Within ML-r²SCAN, a dilute Co dopant in A15 W is found to have an E<sub>sol</sub> relative to the pure solute element of 0.76 eV.
A dilute Sc dopant in P [P6<sub>3</sub>/mmc, No. 194] was studied in ML-r²SCAN+rVV10, where its E<sub>sol</sub> relative to the pure solute element equals -1.44 eV.
Within ML-r²SCAN, a dilute Ru dopant in Ni is found to have an E<sub>sol</sub> relative to the pure solute element of 0.54 eV.
Within ML-r²SCAN, a dilute Zn dopant in Au is found to have an E<sub>sol</sub> relative to the pure solute element of -0.53 eV.
Within ML-r²SCAN, a dilute Nb dopant in Pd is found to have an E<sub>sol</sub> relative to the pure solute element of -2.61 eV.
A dilute W dopant in C [P6<sub>3</sub>/mmc, No. 194] was studied in ML-r²SCAN+rVV10, where its E<sub>sol</sub> relative to the pure solute element equals 4.81 eV.
Within ML-r²SCAN, a dilute Y dopant in body-centered cubic Mg is found to have an E<sub>sol</sub> relative to the pure solute element of 0.23 eV.
A dilute Fe dopant in Rh was studied in ML-r²SCAN, where its E<sub>sol</sub> relative to the pure solute element equals -0.39 eV.
A dilute La dopant in alpha-Ta was studied in ML-r²SCAN, where its E<sub>sol</sub> relative to the pure solute element equals 2.89 eV.
Within ML-r²SCAN, a dilute La dopant in Er [P6/mmm, No. 191] is found to have an E<sub>sol</sub> relative to the pure solute element of 0.23 eV.
Within ML-r²SCAN+rVV10, a dilute Zn dopant in Sb [R-3m, No. 166] is found to have an E<sub>sol</sub> relative to the pure solute element of 0.57 eV.
Within ML-r²SCAN, a dilute Sn solute in Nb [Im-3m] is found to have an E<sub>sol</sub> relative to the pure solute element of -0.80 eV.
Within ML-r²SCAN, a dilute Y dopant in bcc V is found to have an E<sub>sol</sub> relative to the pure solute element of 2.64 eV.
A dilute Sn dopant in Al [P6<sub>3</sub>/mmc, No. 194] was studied in ML-r²SCAN, where its E<sub>sol</sub> relative to the pure solute element equals 1.09 eV.